ML-HSE06 gives Li on Mg's site in MgCdTe2 [R3m] (remark: further charges may be stable) an ε(0/-) − Ev of 0.16 eV.

ML-r2SCAN predicts that Al alloyed with Re (T = 850 K) has a ΔG_seg at grain boundaries of -0.29 eV.

ML-r2SCAN gives ordered Ca0.5Ba0.5PdAl2 [Amm2] an enthalpy of formation of -0.65 eV/atom.

ML-r2SCAN gives VIr3 on a Si(001) substrate a specific interfacial energy of -0.12 J/m2.

ML-r2SCAN gives Fe5Ir2Ga [P4/mmm] a Drude plasma energy ħΩ_p of 4.78 eV.

ML-r²SCAN+D4 gives NdBiO2I2 [P4mm] a rigidity modulus of 21.9 GPa.

ML-r2SCAN gives Tm2PdGe [P21/m] a rigidity modulus of 45.8 GPa.

ML-r2SCAN gives a-Ta-Si-Ni (10 at.% Si and 9 at.% Ni, balance Ta) (remark: a learned potential made the glass) a formation energy relative to the pure elements of -0.03 eV/atom.

ML-r2SCAN gives Zr(CN2)2 [Pbcn] a hole eff. mass of 1.32 m₀.

ML-r²SCAN+rVV10 gives Pnnm Pd2B(101) on P4/nmm BiOF(001) (remark: this method failed a lab check) an ideal work of separation of 0.63 J/m2.

ML-r²SCAN+rVV10 gives C8H9N3O2 [P-1] an effective mass of electrons of 6.0 m₀.

ML-r²SCAN+rVV10 predicts that a (011)-oriented surface of PdBiSb [Pmn21] has an E_surf of 0.80 J/m2.